Compound & Functional & Remark & Estimated gap without tail states [eV] \\
\hline
amorphous As36Ga6S52Se6 & ML-HSE06 & a learned potential made the glass & 2.39 \\